formula, symmetry, method, shear modulus [GPa]
Li4Sc3PuS8, R-3m, ML-DFT-r2SCAN, 36
Ba4CaInGa5, "P-6m2, no. 187", ML-DFT-r2SCAN, 18
Y3Hf3V4Ga4B4, "P-3m1, no. 164", ML-DFT-r2SCAN, 80
MnPd4Ag, "C2/m, no. 12", ML-DFT-r2SCAN, 50